Estimates, from a fitted model

Columns: ML-estimated bandgap [eV]; ML-estimated bulk modulus B [GPa]; ML-estimated melting point [K]; ML-estimated volume per atom [Å³]; ML-estimated ΔH_f [eV/atom]
SrEuS2 2.0, 55, 2100, 27.0, -2.46
InS2 2.0, 52, 1100, 22.3, -0.58
CaS₀.₁Te₀.₉ 3.6, 42.9, 2100, 31.1, -1.93
Sr2La6MgMoO15 3.3, 117, 2100, 14.97, -3.37
Cs₂Cd₀.₃Hg₅.₇S₇ 1.7, 36.8, 960, 27.6, -0.55
Bi₂CdK₄Cl₁₂ 3.2, 19.2, 770, 29.4, -1.60
InYSO₂ 3.2, 112, 2000, 16.78, -2.60
SnZn₂HfF₁₂ 6.8, 33.9, 1100, 13.61, -3.08
MoGa₄Ba₆As₁₀ 0.55, 45.8, 1400, 28.5, -0.88
AlNdF₆ 10.6, 66, 1300, 14.38, -4.14
WSe₁.₄₅S₀.₅₅ 1.7, 55, 1600, 19.60, -0.70
ordered NaCd₀.₅Hg₀.₅I₃ 2.6, 13.9, 550, 38.8, -0.85
EuLi₂SiS₄ (I-42m) 2.7, 46.7, 1400, 20.1, -1.62
MgSc3As3Se13 1.3, 31.3, 1000, 25.6, -0.86
InP₀.₇Sb₀.₃ 0.8, 62, 1100, 27.7, -0.27
Rb₂Sn₀.₉₇Ir₀.₀₃Br₃Cl₃ (Fm-3m) 2.8, 12.3, 760, 31.5, -1.56
Bi₃NaP₂S₈ 1.6, 32.1, 930, 24.1, -0.46
Al₀.₄₈In₀.₅₂As₀.₁₁₃Sb₀.₈₈₇ (F-43m) 1.0, 54, 990, 30.5, -0.23
Bi₉Cu₃K₄S₁₇ 0.73, 39.5, 1000, 25.2, -0.57
Ca3Yb2Ge3O12 4.1, 125, 2100, 12.96, -3.00
Rb₃TeH 3.2, 14.1, 850, 35.7, -0.82
Li₂SiPbS₄ 2.6, 46.3, 1200, 20.1, -1.06
Cd₀.₉₁Hg₀.₀₉Te 1.1, 40.6, 1200, 33.4, -0.48
Ga₂K₂GeO₆ 4.6, 61, 1400, 15.00, -2.16
Li2TiSeO6 3.6, 87, 1100, 10.41, -2.07
K₁.₉₆Cu₀.₀₄S 2.1, 21.8, 1100, 33.6, -1.29
AlCu₀.₀₃Ag₀.₉₇O₂ 3.2, 175, 1800, 11.24, -2.23
BaBi₂Te₄ 0.27, 32.7, 1100, 35.8, -0.66
Hg₂B₅H₆F₂ 4.2, 18.1, 450, 12.00, -0.46
BiCd₄LiTeSe₅ 1.2, 37.9, 1100, 27.0, -0.62
EuRb₄P₂S₈ 2.4, 21.3, 1100, 28.5, -1.32
Li₀.₈Na₀.₂CuN 1.2, 76, 1000, 11.26, -0.16